# Approximate values from a learned model (not simulated directly)

Ag5TlSb (space group I4/mcm) | ML-r²SCAN | shear elastic modulus 20.3 GPa
MgAg₆In (space group Amm2, #38) | ML-r²SCAN | shear elastic modulus 25.9 GPa
TiV₂Ga₂Co₂Si (space group P-1, #2) | ML-r²SCAN | shear elastic modulus 92 GPa
Sr₇CaIn₈Cl₂₄ (space group P-1, #2) | ML-r²SCAN | shear elastic modulus 7.3 GPa
Hf₃Zr₆Ta₃Ti₆N₅ (space group P4/mmm, #123) | ML-LDA | shear elastic modulus 85 GPa
Ni₄GaSn₇ (space group Cm, #8) | ML-r²SCAN | shear elastic modulus 42.7 GPa
HfRuZn₄ (space group F-43m, #216) | ML-r2SCAN+rVV10 | shear elastic modulus 101 GPa
LuRhSbO (space group P4/nmm, #129) | ML-r²SCAN | shear elastic modulus 35.9 GPa
CuInZrTe4 (space group P-1) | ML-r2SCAN+rVV10 | shear elastic modulus 18.1 GPa
LiCaPtSb (space group F-43m, #216) | ML-r2SCAN+rVV10 | shear elastic modulus 35.5 GPa
CaHCl2 (space group C2/m) | ML-r2SCAN+rVV10 | shear elastic modulus 7.9 GPa
CoNiGe4 (space group R-3m) | ML-r²SCAN | shear elastic modulus 49 GPa